V9Ni6SnGe4 in R-3m by ML-r2SCAN meta-GGA (remark: without LO-TO splitting) => ω_max(Γ) 306 cm^-1
Al7Pt3 in C2/m by ML-r2SCAN meta-GGA (remark: without LO-TO splitting) => ω_max(Γ) 398 cm^-1
KAs in P212121 by ML-r2SCAN+rVV10 (remark: without LO-TO splitting) => ω_max(Γ) 216 cm^-1
NbCsO3 in P21/c by ML-r2SCAN meta-GGA (remark: without LO-TO splitting) => ω_max(Γ) 872 cm^-1
CdAg2GeS4 in I-4 by ML-r2SCANh (remark: without LO-TO splitting) => ω_max(Γ) 378 cm^-1
PdLi2Si6 in R-3m by ML-HSE06 hybrid DFT (remark: without LO-TO splitting) => ω_max(Γ) 485 cm^-1
IrPtBiO6 in P-31c by ML-r2SCAN meta-GGA (remark: without LO-TO splitting) => ω_max(Γ) 638 cm^-1
strontium sulfoapatite (Sr10P6O24S) by ML-r2SCAN meta-GGA (remark: without LO-TO splitting) => ω_max(Γ) 1120 cm^-1
PdPb2K4F12 in I41/amd by ML-r2SCAN+U (remark: without LO-TO splitting) => ω_max(Γ) 506 cm^-1
Ba3Rb42As9P7 in Pmm2 by ML-r2SCAN meta-GGA (remark: without LO-TO splitting) => ω_max(Γ) 204 cm^-1
ZnMg3Ca12P8O4 in P4/mmm by ML-r2SCAN meta-GGA (remark: without LO-TO splitting) => ω_max(Γ) 499 cm^-1
NbKO3 in Amm2 by ML-r2SCAN meta-GGA (remark: without LO-TO splitting) => ω_max(Γ) 697 cm^-1